# Learned estimates of DFT results (not first-principles results)

With ML-r2SCAN, we obtain for Al₁₆Ru₇Zr₆ (Fm3̄m) an elastic constant (C11) of 227 GPa.
Calculations on Sn₃Cu₂Sc₂ (C2/m) with ML-r2SCAN yield an elastic constant (C11) of 134 GPa.
With ML-r2SCAN, we obtain for Sc₃YC₂ (P2₁/m) an elastic constant (C11) of 170 GPa.
Calculations on C₁₀H₂₄ClN₂NaO₅ (C2) with ML-r²SCAN+rVV10 and r²SCAN yield an elastic constant (C11) of 26 GPa.
Calculations on InNbZr₂ (P4/mmm) with ML-r2SCAN yield an elastic constant (C11) of 149 GPa.
Calculations on SnAg₄Sb₂F₁₄ (P1̄) with ML-r2SCAN yield an elastic constant (C11) of 51 GPa.
Calculations on Al₅Pd₃ (Cmmm) with ML-r2SCAN yield an elastic constant (C11) of 208 GPa.
Calculations on SrMn2(P2O7)2 (P-1) with ML-r²SCAN+U yield an elastic constant (C11) of 145 GPa.
With ML-r2SCAN, we obtain for Ag₆ZrSi₄ (P6̄m2) an elastic constant (C11) of 149 GPa.
Calculations on Nb₂TiAcB₂ (I4/mmm) with ML-r2SCAN yield an elastic constant (C11) of 230 GPa.
Calculations on CuLa₂Ge₃ (Fmmm) with ML-r2SCAN yield an elastic constant (C11) of 167 GPa.
With ML-r2SCAN, we obtain for W₈Ti (I4/mmm) an elastic constant (C11) of 503 GPa.